Estimates, from a fitted model

For each compound: ML-estimated heat of formation [eV atom⁻¹]; ML-estimated thermal conductivity [W/(m K)]
Zr0.99Ti0.01N0.56, -1.50, 17.6
FeNiCl4, -1.11, 2.75
AgRbS, -0.79, 0.81
Tl2Se3, -0.23, 0.54
V4.2Mo8.8, -0.08, 110
O8STe2Tl2, -1.27, 0.78
YBr2 (yttrium dibromide), -1.93, 1.67
AuI2, -0.05, 1.08
PbSc3, -0.48, 4.75
Y0.8Gd0.2CoO2.992, -2.66, 4.00
Ge3As4, -0.07, 5.1
Zn9W2N10, -0.34, 6.7
AlCsO8Se2, -1.60, 2.24
F21Mn2Sn2Yb3, -3.37, 1.78
AlGaMo, -0.29, 7.6
YGe3 (Pm-3m), -0.52, 22.7
LaTe1.8O0.15, -1.71, 12.1
AsCo3, -0.14, 8.1
NiPdS2, -0.46, 5.5
Cs4I6Mn, -1.54, 0.54
GaO12SbSiTi3, -2.75, 2.73
Nb11Si, -0.14, 12.2
NSb3 (Im-3, #204), 0.19, 3.76
La2Pt16.8Se0.2, -0.38, 21.7